| Compound | Space group | System | Functional | Remark | Result |
|---|---|---|---|---|---|
| tetragonal Nb₉O₂₁(VO₄) | No. 82 | - | ML-DFT-r2SCAN | - | effective mass of electrons 1.3 mₑ |
| a-Ni₃₈Si₃₆Se₂₆ (at.%) | - | - | ML-r²SCAN+rVV10 | a learned potential made the glass | formation energy E_f -0.2 eV per atom |
| cubic NaBr(100) on tetragonal NbAs(103) | - | - | ML-r²SCAN+rVV10 | this method failed a lab check | work of interfacial separation 0.4 J/m2 |
| amorphous La39Ta32Nb29 oxide | - | - | ML-DFT-r2SCAN | a learned potential made the glass | static dielectric constant ε_0 21 |
| L12 NbRh₃(100) on cubic BaSnO₃(110), fit 2 | - | - | ML-r²SCAN+rVV10 | this method failed a lab check | work of interfacial separation 2.8 J/m2 |
| tetragonal TiAlIn | No. 139 | - | ML-DFT-r2SCAN | without LO-TO splitting | maximum zone-center phonon frequency (no LO-TO splitting) 337 1/cm |
| Cmcm V2B3(111) on F-43m AlSb(110) | - | - | ML-r²SCAN+rVV10 with HSE06 band edges | this method failed a lab check | Φ_Bn 0.8 eV |
| orthorhombic NbO₂F (niobium dioxyfluoride) | No. 74 | - | ML-DFT-r2SCAN | - | high-frequency dielectric constant ε_∞ 4.5 |
| crystalline OsRu/HfSiO₄ | - | - | ML-DFT-r2SCAN | a learned potential made the glass | unrelaxed work of adhesion 0.9 J/m2 |
| monoclinic Cs₂GeTe₃ | No. 12 | Si atom occupying a Ge lattice site | ML-DFT-HSE06 | further charges may be stable | charge-state transition level (+1/0) referenced to the VBM 0.0 eV |
| VIr3 on Si(001), with segregated Sr | - | - | ML-r²SCAN with HSE06 band edges | this method failed a lab check | Φ_Bn 0.5 eV |
| tetragonal LiSr₂AlSb₂H₂ | No. 115 | (112) slab | ML-DFT-r2SCAN | - | ionisation energy 4.1 eV |